Machine-learning estimates, not calculations

wurtzite AlN in P63mc, In on Al's site next to interstitial vanadium (V, which isn't a vacancy) / ML-predicted HSE06 (remark: shallow levels aren't counted) / (3+/2+) triple donor level above the valence band 1.51 eV
Hf0.5Zr0.5O2 in hafnia's polar orthorhombic form, with Hf and Zr in alternate (001) planes, Ge substituting for Zr paired with one Ga atom in place of a host Hf atom at nearest-neighbour distance / ML-estimated HSE06 (remark: shallow levels aren't counted) / transition level for 0/-1 relative to the VBM 0.94 eV
α-Al2O3, first-neighbour pair formed by an extra Cu atom between lattice sites and Hf on the Al sublattice / ML-estimated HSE06 (remark: shallow levels aren't counted) / (+1/0) level measured from the valence band maximum 6.1 eV
monoclinic HfO2 in P21/c, nearest-neighbor pair of a Be interstitial and Nb replacing a Hf atom / surrogate HSE06 (remark: shallow levels aren't counted) / transition level for -2/-3 relative to the VBM 5.63 eV
4H-SiC, Sn-on-Si substitution and the Au_C substitutional defect on neighbouring sites / ML-predicted HSE06 (remark: shallow levels aren't counted) / ε(+2/+1) referenced to the valence band edge 0.14 eV
β-Ga2O3, Br-on-O substitution in the first coordination shell of P at a site normally held by O / estimated HSE06 (remark: shallow levels aren't counted) / ε(+2/0) − E_V 2.32 eV
α-quartz GeO2 in P3121, Ni on Ge's site next to interstitial vanadium (V, which isn't a vacancy) / ML-predicted HSE06 hybrid DFT (remark: shallow levels aren't counted) / (+/0) defect level above the top of the valence band 2.55 eV
wurtzite GaN in P63mc, substitutional magnesium on the gallium sublattice paired with a missing nitrogen atom / estimated HSE06 (remark: shallow levels aren't counted) / +2/0 thermodynamic level (from VBM) 0.77 eV
silicon, Cr atom at an interstitial site beside a Co atom at an interstitial site / ML-estimated HSE06 (remark: shallow levels aren't counted) / +2/+1 level relative to the VBM 0.43 eV
alpha-quartz SiO2 in P3221, extra F atom between lattice sites next to a single Nb atom replacing Si / ML-predicted HSE06 (remark: shallow levels aren't counted) / energy of the +1/0 transition above the valence band top 0.6 eV
monoclinic ZrO2 in P21/c, Ca on Zr's site next to Hf on Zr's site / ML-HSE06 (remark: shallow levels aren't counted) / thermodynamic 0/-2 level above the valence band 1.26 eV
rutile TiO2, Sc_Ti-Fe_i pair / estimated HSE06 (remark: shallow levels aren't counted) / +2/+1 charge-state transition energy above the VBM 1.2 eV